Estimated by a model fitted to DFT

P4/nmm TaMoN(001) on Pnma TcP3(100) by ML-predicted r2SCAN+rVV10 (remark: this method failed a lab check: work of separation) => ideal work of separation 1.7 J m⁻²
P-3m1 Zr5Te6(10-10) on P63/mmc Ti2AlN(0001) by ML-predicted r2SCAN+rVV10 => ideal work of separation 2.8 J m⁻²
SrZrO<sub>3</sub>(110) (Pm-3m) covered by Ir(100) (Fm-3m) by ML-predicted r2SCAN+rVV10 (remark: this method failed a lab check: work of separation) => ideal work of separation 1.9 J m⁻²
RuB<sub>2</sub>(110) (Pmmn) covered by Tm(10-11) (P6<sub>3</sub>/mmc) by ML-predicted r2SCAN+rVV10 => ideal work of separation 4.2 J m⁻²